Neural-network predictions for materials that may not exist:

Task: estimate the ML-r2SCAN result for the (21-30) face of Hg2Ir3Rb (P6/mmm, hexagonal).
Answer: surface energy per unit area 0.76 J m⁻²